Properties predicted by machine learning for materials that may not exist (not calculations):

We ran ML-r²SCAN with hybrid band edges on amorphous La$_{0.9}$Hf$_{0.1}$O$_{1.13}$N$_{0.28}$ on top of InP (remark: a learned potential made the glass; this method failed a lab check) and found that its electron barrier is 1.86 eV.

When Ba$_{10}$BiHLa$_{6}$Sb$_{12}$ (space group R3) is calculated with ML-HSE06 hybrid DFT, the electronic permittivity is 10.4.

When Al$_{2}$CN$_{2}$Pu$_{5}$ (space group R$\bar{3}$m) is calculated with ML-r2SCAN meta-GGA, the shear modulus is 59 GPa.

We ran ML-HSE06 hybrid DFT on N$_{10}$Sr$_{2}$Ti$_{3}$W$_{5}$ (space group P4mm) and found that its predicted band gap is 0.00 eV.

We ran ML-r2SCAN meta-GGA on the (010) surface of Sc2ZrCo (space group Cmcm) and found that its surface energy is 1.28 J/m².

We ran ML-r²SCAN+D4 on Sb2O3 (space group P21/c) and found that its shear modulus is 18.1 GPa.

We ran ML-r2SCAN meta-GGA on CFTS (Cu$_{2}$FeSnS$_{4}$) (space group I$\bar{4}$2m) (remark: without LO-TO splitting) and found that its highest zone-center phonon frequency is 336 cm⁻¹.

We ran ML-r2SCAN meta-GGA on Sn and Ta on each other's sites in YTaCo2Ni3Sn (space group P1) (charge: 0) and found that its energy to exchange two nearby atoms is 0.72 eV.

When the As$_{3}$ORe(110) surface (space group Pm$\bar{3}$m) is calculated with ML-r2SCAN meta-GGA, the work function is 4.76 eV.

When a neutral O vacancy (V$_{O}$) in C$_{21}$H$_{36}$O$_{8}$ (space group P1) (O-rich) is calculated with ML-r2SCAN meta-GGA, the formation energy is 2.35 eV.

When the IrO$_{4}$Ti(101) surface (space group Pbca) is calculated with ML-r2SCAN meta-GGA, the surface energy is 1.44 J/m².

We ran ML-r²SCAN with HSE06 band edges on Ir on Mg's site in Cs4Mg3H10 (space group Cmce) (remark: further charges may be stable) and found that its transition level above valence band (0/-1) is 3.32 eV.

When the (100) surface of HgH2PO4 (space group P21/c) (from the bulk band edges) is calculated with ML-r2SCAN meta-GGA, the ionization potential is 7.25 eV.

We ran ML-r2SCAN meta-GGA on AgCu$_{3}$I$_{8}$Si$_{2}$ (space group Pmn2$_{1}$) and found that its formation energy is -0.23 eV per atom.

We ran ML-r²SCAN+U on AsO$_{8}$Ti$_{4}$ (space group P1) and found that its hole mass is 7.2 m_e.

When Pnma LaInO3(100) on I-42d CuInS2(110) is calculated with ML-r²SCAN+rVV10 with HSE06 band edges, the valence offset (film less substrate) is -1.94 eV.

We ran ML-r²SCAN+rVV10 on amorphous silicon strontium boron oxide (Sr/(Si+Sr+B) = 0.08, B/(Si+Sr+B) = 0.07) (remark: a learned potential made the glass) and found that its formation energy is -2.97 eV/atom.

When a-AlYSiO$_{x}$ (Al:Y:Si = 40:32:28) is calculated with an ML model of a learned potential, the density is 3.54 g/cm³.

When Mg on Sc's site in CaAgScS3 (space group P21/m) is calculated with ML-r²SCAN with HSE06 band edges (remark: further charges may be stable), the transition level above valence band (0/-1) is 0.05 eV.

When the Lu$_{9}$PdS$_{5}$(130) surface (space group Cmcm) is calculated with ML-DFT (PBEsol), the surface energy is 1.02 J/m².

When a Tc$_{3}$Ta gate on amorphous HfO$_{2}$, with 2 interfacial O atoms per nm² is calculated with ML-r2SCAN meta-GGA (remark: a learned potential made the glass; this method failed a lab check), the effective work function is 4.18 eV.

When Cs2LiCaF5 (space group Cmc21) is calculated with ML-r²SCAN+rVV10, the mean electron effective mass is 0.54 electron masses.

When Au$_{2}$La$_{3}$Te (space group P4/mmm) is calculated with ML-DFT (PBEsol), the resistivity at 300 K is 67 μΩ cm.

We ran ML-HSE06 with spin–orbit coupling on the junction between In$_{0.25}$Ga$_{0.75}$As$_{0.3125}$P$_{0.6875}$ and Ga$_{0.125}$Al$_{0.875}$As, strained to AlAs$_{0.8125}$Sb$_{0.1875}$ (001) (remark: this method failed a lab check) and found that its hole barrier from the first layer into the second is 0.27 eV.